Estimates for ideal, clean interfaces

Task: estimate the ML-predicted r²SCAN+rVV10 result for orthorhombic Rb₂S₃(110) grown on orthorhombic K₂Se₃(110).
Answer: work of separation 0.57 J/m²

Q: What does ML-predicted r²SCAN+rVV10 give for orthorhombic FeB(110) grown on rock-salt GdSb(100)?
A: The work of separation is 2.32 J/m².

Q: What does ML-predicted r²SCAN+rVV10 give for Fd-3m TiW(100) [bcc (100)] on Fd-3m ZnAl2S4(100) (remark: this method failed a lab check: work of separation)?
A: The work of separation is 2.84 J/m².

Q: What does ML-predicted r²SCAN+rVV10 give for cubic TbHg(110) grown on monoclinic Cu₂SiS₃(010) (remark: this method failed a lab check: work of separation)?
A: The work of separation is 1.98 J/m².

Q: What does ML-predicted r²SCAN+rVV10 give for P63/mmc Ti3SiC2(0001) on Fm-3m SrF2(111) (remark: this method failed a lab check: work of separation)?
A: The work of separation is 0.96 J/m².

Task: estimate the ML-predicted r²SCAN+rVV10 result for tetragonal LaCuOSe(102) grown on cubic Ba₂MgWO₆(100).
Answer: work of separation 1.3 J/m²

Q: What does ML-predicted r²SCAN+rVV10 give for orthorhombic CaTi₂O₄(010) grown on B2 YAg(111)?
A: The work of separation is 2.16 J/m².

Task: estimate the ML-predicted r²SCAN+rVV10 result for P63/mmc NiSb(10-10) on Pna21 CdP2(110) (remark: this method failed a lab check: work of separation).
Answer: work of separation 1.07 J/m²